formula  space group  theory  result
YNiHfS5  Pnnm  ML-r2SCAN+rVV10  E$_{form}$ -1.51 eV atom⁻¹
monolayer Bi2Se3 on ZrTe2  -  ML-r2SCAN+rVV10  work of adhesion W$_{adh}$ for rigid separation 0.25 J m-2